Estimated by a model fitted to DFT

estimated r2SCAN+rVV10 predicts that Sr<sub>2</sub>Ge(001) on top of SrCaSn(001) has a work of separation W<sub>sep</sub> of 1.4 J m⁻².

estimated r2SCAN+rVV10 predicts that ScPt<sub>3</sub>(111) on top of SrF<sub>2</sub>(110) (remark: this method failed a lab check: work of separation) has a work of separation W<sub>sep</sub> of 0.9 J m⁻².

estimated r2SCAN+rVV10 gives LiZn(100) on top of CaNb<sub>2</sub>O<sub>4</sub>(100) (remark: this method failed a lab check: work of separation) a work of separation W<sub>sep</sub> of 1.2 J m⁻².

estimated r2SCAN+rVV10 predicts that Fm-3m Au(100) on P2/c ZnWO4(110) (remark: this method failed a lab check: work of separation) has a work of separation W<sub>sep</sub> of 0.7 J m⁻².

estimated r2SCAN+rVV10 gives TaSi<sub>2</sub>(0001) with a Na(110) overlayer (remark: this method has passed no lab check, and failed one on pairs that react) a work of separation W<sub>sep</sub> of 1.2 J m⁻².

estimated r2SCAN+rVV10 gives Ti(0001) on top of TlInS<sub>2</sub>(0001) (remark: this method failed a lab check: work of separation) a work of separation W<sub>sep</sub> of 0.9 J m⁻².

estimated r2SCAN+rVV10 predicts that YNi<sub>2</sub>(111) on top of YbPd(111) has a work of separation W<sub>sep</sub> of 3.4 J m⁻².

estimated r2SCAN+rVV10 predicts that ZrN(001) with a Pb(001) overlayer (remark: this method has passed no lab check, and failed one on pairs that react) has a work of separation W<sub>sep</sub> of 1.2 J m⁻².

estimated r2SCAN+rVV10 gives V(110) on top of perovskite CaSnO<sub>3</sub>(001) (remark: this method failed a lab check: work of separation) a work of separation W<sub>sep</sub> of 4.5 J m⁻².

estimated r2SCAN+rVV10 predicts that P-43m Cu3TaS4(110) on Pm-3m SrTiO3(110) has a work of separation W<sub>sep</sub> of 0.9 J m⁻².

estimated r2SCAN+rVV10 predicts that I41/amd Sn(110) on Fddd Sc2S3(001) (remark: this method failed a lab check: work of separation) has a work of separation W<sub>sep</sub> of 0.7 J m⁻².

estimated r2SCAN+rVV10 predicts that P63/mmc NbSe2(0001) on Fm-3m NdS(100) has a work of separation W<sub>sep</sub> of 1.3 J m⁻².

estimated r2SCAN+rVV10 gives Fd-3m MgAl2O4(111) on R-3m Sr3V2O8(0001) a work of separation W<sub>sep</sub> of 2.8 J m⁻².

estimated r2SCAN+rVV10 gives Gd<sub>2</sub>Ti<sub>2</sub>O<sub>7</sub>(110) on top of BeS(110) a work of separation W<sub>sep</sub> of 1.1 J m⁻².

estimated r2SCAN+rVV10 gives MnIr(110) on top of BiF<sub>3</sub>(101) (remark: this method failed a lab check: work of separation) a work of separation W<sub>sep</sub> of 1.4 J m⁻².

estimated r2SCAN+rVV10 gives CoSn(0001) on top of TlInS<sub>2</sub>(0001) (remark: this method failed a lab check: work of separation) a work of separation W<sub>sep</sub> of 0.8 J m⁻².

estimated r2SCAN+rVV10 predicts that TaGe<sub>2</sub>(10-11) on top of TiAl<sub>3</sub>(112) has a work of separation W<sub>sep</sub> of 2.7 J m⁻².

estimated r2SCAN+rVV10 predicts that Li(110) on ScN(001) (rock salt structure) (remark: this method failed its lab check) has a work of separation W<sub>sep</sub> of 1.1 J m⁻².

estimated r2SCAN+rVV10 predicts that Pnma CoB(210) on Pm-3m SrTiO3(100) (remark: this method failed a lab check: work of separation) has a work of separation W<sub>sep</sub> of 1.5 J m⁻².

estimated r2SCAN+rVV10 gives Pnma NdGaO3(110) on R-3 ScCl3(0001) a work of separation W<sub>sep</sub> of 0.4 J m⁻².

estimated r2SCAN+rVV10 predicts that LaCu<sub>2</sub>(0001) on top of Ru<sub>7</sub>B<sub>3</sub>(0001) has a work of separation W<sub>sep</sub> of 3.8 J m⁻².

estimated r2SCAN+rVV10 gives LiGa(110) on top of KCuO<sub>2</sub>(110) (remark: this method failed a lab check: work of separation) a work of separation W<sub>sep</sub> of 1.5 J m⁻².

estimated r2SCAN+rVV10 gives P6/mmm BaAg5(0001) on R-3m Ba3V2O8(0001) (remark: this method failed a lab check: work of separation) a work of separation W<sub>sep</sub> of 1 J m⁻².

estimated r2SCAN+rVV10 gives Cu<sub>3</sub>Sn(021) on top of tetragonal GeO<sub>2</sub>(101) (remark: this method failed a lab check: work of separation) a work of separation W<sub>sep</sub> of 1 J m⁻².